Surrogate-model predictions

According to ML-r2SCAN+rVV10, Ir2P(111) on a Pt2Si(112) substrate has a work of separation of 3.2 J/m2.